Surrogate-model predictions

tin(100) coating on Al-terminated Ti2AlC(0001) | ML-r2SCAN+rVV10 (remark: this method has passed no lab check, and failed one on pairs that react) | W_sep: 1.5 J/m^2
tetragonal Ba2Nb5O9(001) on a hexagonal manganese telluride (0001) substrate | ML-r2SCAN+rVV10 (remark: this method failed a lab check: work of separation) | W_sep: 0.8 J/m^2
cubic scandium trialuminide (110) on a rhombohedral barium hexafluorogermanate (11-20) substrate | ML-r2SCAN+rVV10 (remark: this method failed a lab check: work of separation) | W_sep: 0.6 J/m^2
R-3m PdCoO2(01-15) on Fm-3m Co2MnAl(100) | ML-r2SCAN+rVV10 | W_sep: 3.9 J/m^2